Surrogate-model predictions

{"compound": "CuS(0001) [P6_3/mmc] deposited on LaB6(111) [Pm-3m]", "method": "surrogate r2SCAN+rVV10", "ideal work of separation (W_sep) [J m-2]": 1.3}
{"compound": "Pd4S(001) [P-42_1c] deposited on BaF2(111) [Fm-3m]", "method": "surrogate r2SCAN+rVV10", "remark": "this method failed a lab check: work of separation", "ideal work of separation (W_sep) [J m-2]": 0.7}
{"compound": "Nb3Ge(110) [Pm-3n] deposited on WN(10-10) [P-6m2]", "method": "surrogate r2SCAN+rVV10", "ideal work of separation (W_sep) [J m-2]": 3.4}
{"compound": "Im-3m W(111) on R-3m SnSb2Te4(0001)", "method": "surrogate r2SCAN+rVV10", "remark": "this method failed a lab check: work of separation", "ideal work of separation (W_sep) [J m-2]": 2.2}